All results below come from a machine-learned surrogate that estimates what the named method would give; none is a calculation or measurement. Some random noise has been added.

In the case of the platinum (001)-on-scheelite-type strontium molybdate (112) interface carrying 12.1 atoms/nm² of F (remark: this method failed a lab check: a work of adhesion's change between two substrates), the separation energy per unit area (after relaxation, impurity kept on the side that minimizes the energy) from surrogate r²SCAN+rVV10 is about 1.2 J m⁻².
Here the relaxed separation work (lower of the values for leaving the impurity on the film or on the substrate) for the AgMg (110)/CuAl2-type ditungsten boride (101) stack with 8.2 Cl atoms per square nanometre between the layers (remark: not checked against measurements) is given by surrogate r2SCAN as 0.5 J m⁻².
Surrogate r2SCAN puts the relaxed separation work (lower of the values for leaving the impurity on the film or on the substrate) for a layer of cadmium (0001) on a substrate of hafnium oxide (110) (polar orthorhombic hafnia type) with C at 5.5 atoms per nm² sandwiched between them (remark: not checked against measurements) at 0.6 J m⁻².
Our surrogate r2SCAN estimate of the work of separation (relaxed separated slabs minus the joined interface, per unit area, with the impurity on its preferred side) for rhodium (111) on β-YF3-type yttrium fluoride (010) with 1.1e15 atoms/cm² of C where the two meet (remark: not checked against measurements) is about 0.31 J m⁻².
